Formula, Space group, Case, Theory, Remark, Result
cubic perovskite RbSrF3, -, -, ML-r²SCAN+SOC, -, conduction spin splitting coefficient α 0.0000 eV Å
TiZn8Ge3Si4P16, No. 82, native P interstitial (P(i)), ML-hybrid DFT (HSE06), further charges may be stable, transition level below conduction band (0/-1) 0.61 eV
NaBeP, P4/nmm, -, ML-hybrid DFT (HSE06), -, reflectance below the gap 0.188
Y3Ag2Pt, No. 164, -, ML-DFT (r2SCAN), -, hydrostatic bulk modulus 88 GPa
LaZr2Al3CrCdSn, P-62m, -, ML-DFT (r2SCAN), -, elastic constant (C44) 68.0 GPa
Zn5Se4S, No. 119, -, ML-DFT (r2SCAN), -, hole density of states mass 1.55 m_e
Mg2Rh3Au3, No. 47, -, ML-DFT (r2SCAN), -, elastic constant (C44) 86.8 GPa
Ba, No. 141, "neutral vacancy (VBa), Ba-rich conditions", ML-DFT (r2SCAN), -, unrelaxed formation energy 1.31 eV
takedaite (Ca3(BO3)2), -, "S substituting for O (SO), Δμ at the growth limit of lowest defect ΔHf", ML-r²SCAN with HSE06 band edges, further charges may be stable, formation energy with Fermi level at valence band top (charge -1) 7.58 eV
FrCs7Mo4O20, No. 13, -, ML-DFT (r2SCAN), -, hole mass (along c) 27.6 m_e
CsAlP2Se6S, No. 5, -, ML-r²SCAN+rVV10 shifted to the HSE06 gap, -, onset of direct absorption at 1 per μm 2.79 eV
V4P5Pd6, No. 25, -, ML-DFT (r2SCAN), -, widest phonon gap 30 cm-1